# Properties predicted by machine learning for materials that may not exist (not first-principles results)

ML-r2SCAN+rVV10 predicts that monoclinic ordered LaAl1.5In2Ga2.5P7 [Cc, #9] has a hole effective mass of 0.68 m_e.
ML-r2SCAN gives Pr5B2Cl9 [P41] a hole effective mass of 8.0 m_e.
ML-r2SCAN+U gives monoclinic Ag3CuMn2LiO7 [C2/m, #12] a hole effective mass of 2.89 m_e.
ML-r2SCAN predicts that Na2Nb2CrS6 [P-1] has a hole effective mass of 2.06 m_e.
ML-r2SCAN+rVV10 gives HfTa2O7 [P212121] a hole effective mass of 5.2 m_e.
ML-r2SCAN gives CsTl2InF6 [R-3m] a hole effective mass of 3.8 m_e.
ML-r2SCAN+rVV10 predicts that PdMnS4 [C2/m] has a hole effective mass of 0.83 m_e.
ML-r2SCAN+rVV10 predicts that triclinic TaTeBr3 [P-1, #2] has a hole effective mass of 1.59 m_e.
ML-r2SCAN+rVV10 gives orthorhombic Ce2Ba2S5 [Cmce, #64] a hole effective mass of 24.4 m_e.
ML-r2SCAN predicts that K3NpF8 [I4/mmm] has a hole effective mass of 33 m_e.
ML-r2SCAN gives trigonal WPdBaO6 [P312, #149] a hole effective mass of 2.56 m_e.
ML-r2SCAN+rVV10 gives Tl2Ca3I8 [C2/m] a hole effective mass of 1.70 m_e.
ML-r2SCAN+U predicts that MnP2O7 [P21/c] has a hole effective mass of 8.3 m_e.
ML-r2SCAN+rVV10 predicts that monoclinic C12H12B2N4 [P21/c, #14] has a hole effective mass of 5.5 m_e.
ML-r2SCAN+U gives orthorhombic V2Ca4O7 [Cmce, #64] a hole effective mass of 7.0 m_e.
ML-r2SCAN predicts that trigonal Sb2O3 [P-3m1, #164] has a hole effective mass of 1.10 m_e.
ML-r2SCAN predicts that Be2CdZrO6 [R-3] has a hole effective mass of 2.33 m_e.
ML-r2SCAN predicts that trigonal HfInNaF6 [P-31c, #163] has a hole effective mass of 1.48 m_e.
ML-r2SCAN predicts that tetragonal MgAg2GeSe4 [I-4, #82] has a hole effective mass of 0.97 m_e.
ML-r2SCAN+U gives orthorhombic Fe4Gd2O9 [Pbam, #55] a hole effective mass of 4.5 m_e.
ML-r2SCAN+U+rVV10 gives triclinic MnTl3Br5 [P-1, #2] a hole effective mass of 1.52 m_e.
ML-r2SCAN+rVV10 gives Ba2BiInS5 [Pnma] a hole effective mass of 2.04 m_e.
ML-r2SCAN+U gives triclinic Ni4Cr2HfO12 [P-1, #2] a hole effective mass of 4.9 m_e.
ML-HSE06 with spin-orbit coupling where it matters, averaged at 300 K, over all directions gives Ba3SrSe2S2 [Cmmm] a direction-averaged hole mass from HSE06 of 0.81 m_e.